Predictions of a model fitted to DFT for materials that may not exist:

compound; theory; remark; barrier height ΦBn [eV]
single-layer MoTe₂ in contact with NiAl(110); ML-r²SCAN+rVV10 with HSE06 band edges; this method failed a lab check; 0.54
single-layer PbI₂ in contact with Sn(101); ML-r²SCAN+rVV10 with HSE06 band edges; this method failed a lab check; -0.08